Machine-learning estimates for known or invented materials:

At the ML-HSE06 level, ordered Zn0.2Mg0.8O (space group C2/m, no. 12) shows an estimated band gap of 5.50 eV.

According to ML-GW (G0W0 from r²SCAN), K2Ba5Nb8O26 (space group Cm) has an estimated band gap of 3.58 eV.